Predictions of a model fitted to DFT for materials that may not exist (not calculations):

copper(II) orthophosphate [Cmce]
functional: ML-r²SCAN+U+rVV10
G-modulus: 55 GPa

Ge8H7CuIN3 [P-1]
functional: ML-r²SCAN+rVV10
electron effective mass: 0.72 mₑ

Mg3B7O13Cl [F-43c]
functional: ML-r²SCAN
B_0: 163 GPa

BiGaO3 [R-3c]
functional: ML-r²SCAN
electron effective mass: 0.51 mₑ

K2Na2BeCdH8 [Pnma], Ag on Cd's site
functional: ML-r²SCAN with HSE06 band edges
remark: further charges may be stable
(0/−) CTL above the VBM: 2.27 eV

K12Tl2Te7SeCl2 [Cmmm]
functional: ML-r²SCAN and r²SCAN+rVV10
high-frequency dielectric constant ε_∞: 4.36

Ba₄SnBi intermetallic [C2], (101) slab
functional: ML-r²SCAN+rVV10
surface formation energy: 0.49 J/m2

La₃Sn intermetallic [Pm3̄m]
functional: ML-r²SCAN
orientation-averaged linear expansion coefficient α(300 K): 13.4 ppm/K

P21/c La2SiO5(010) on Fm-3m PoO2(111)
functional: ML-r²SCAN+rVV10
remark: this method failed a lab check
separation work: 0.91 J/m2

a-SiO₂ covered by Pd₃Sc
functional: ML-r²SCAN
remark: a learned potential made the glass
rigid work of separation: 1.06 J/m2

cubic FeNi₃(100)/cubic barium telluride (100) interface
functional: ML-r²SCAN+rVV10 with HSE06 band edges
remark: this method failed a lab check
Schottky barrier Φ_n: 0.18 eV

Fm-3m CaO(100) on R-3c Ga2O3(10-11)
functional: ML-r²SCAN+rVV10 with HSE06 band edges
barrier height for holes going from CaO to Ga₂O₃: 1.58 eV

cesium copper bromide Cs₃Cu₂Br₅ [Pnma], (010) slab
functional: ML-r²SCAN+rVV10
valence band maximum below the vacuum level: 4.37 eV

beryllium titanium nitride Be₅TiN₄ [P6₃/mmc]
functional: ML-r²SCAN
effective mass of holes: 1.05 mₑ

LaSiOxNy glass (La:Si = 54:46, O:N = 60:40)
functional: ML-r²SCAN
remark: a learned potential made the glass
ΔE_f: -2.57 eV per atom

iron titanium oxide Fe₂Ti₃O₉ [C2/c], at a temperature of 300 K
functional: ML-r²SCAN
monoisotopic lattice thermal conductivity: 4.1 W/m-K